InSiS3 (P-31m), (2-1-11)-oriented surface
functional: ML-r2SCAN+rVV10
valence band maximum below the vacuum level: 6.31 eV